formula  symmetry  case  method  remark  result
Ge₉C₂O₄  P3̄c1  -  ML-r²SCAN  -  heat of formation -0.52 eV atom⁻¹
Ti3GaN2  P63/mmc  neutral N vacancy, N-rich  ML-r²SCAN  -  formation energy 3.86 eV
SiLaTaON glass (15.7 at.% Si, 14.6 at.% La, 6.2 at.% Ta, 52.7 at.% O and 10.8 at.% N)  -  -  ML-r²SCAN  a learned potential made the glass  E_form -2.95 eV atom⁻¹
cubic La(110) deposited on tetragonal CuAu(101)  -  -  ML-r²SCAN+rVV10  this method failed a lab check  ideal work of separation (W_sep) 2.60 J/m^2
ScTi2W2CrC6  R3m  -  ML-r²SCAN  -  resistivity ρ at 300 K 116 uOhm cm
ZnErRbTe₃  Cmcm  -  ML-r²SCAN and r²SCAN+rVV10  -  static k value 11.6
zinc orthoborate  P1̄  -  ML-HSE  -  electronic dielectric constant 2.85
I-4 ZnIn2Se4(001) on I-42d CuInS2(101)  -  -  ML-r²SCAN+rVV10  this method failed a lab check  ideal work of separation (W_sep) 0.77 J/m^2
TiW2O8  P-1  (010) surface  ML-r²SCAN+U+rVV10  -  IP 8.69 eV
Ta(110)/pseudobrookite-type Ta₃N₅(110)  -  -  ML-r²SCAN+rVV10 with HSE06 band edges  -  Schottky barrier height for electrons 0.28 eV
AlY₇O₁₂  C2/c  (1 0 0)-oriented surface  ML-r²SCAN  -  surface energy γ 1.30 J/m^2
AuIn₂(111)/ML HfS₂  -  -  ML-r²SCAN+rVV10  -  energy per unit area to separate the interface into unrelaxed slabs 0.50 J/m^2